Estimates, from a fitted model

Each compound, then its ML-estimated band gap [eV]
Rb6La3SeF13 = 5.14
Tl0.2Na1.8Sn2Hg3S8 = 2.34
W0.98As0.02S2 = 2.05
Sc2S1.8O1.2 = 2.85
Rb2.8Cs0.2Ga3Ge7Te20 = 0.95
Ba3Ta3N7 = 1.81
InHg2BiS5 = 1.78
Al1.24Ga0.76O3 (R-3c) = 7.11
NaBC3.96Ca0.04N4 = 7.47
CdCu2(SbS3)2 = 1.29
Sr0.77Pb0.23Se = 1.82
Rb2Eu2Ho2V8O27 = 2.74
Li0.98K0.02GaSi2O6 = 7.10
Ca3GeAsBr7 = 2.24
Na4PbCl6 = 4.34
Zr0.7Ti0.3S3 = 1.54
Rb3Ta9(TeO8)4 = 3.77
NaInS1.63Se0.37 = 2.87
Rb6Co3W3S7Cl16 = 2.03
Bi1.6Sc0.4Te2Se = 0.32
In1.57Ga0.43HgSe4 (I-4) = 1.53
ZrN0.4As0.6Br = 1.31
La2Sn2Se7 = 0.90
NaScTe2O6 = 4.21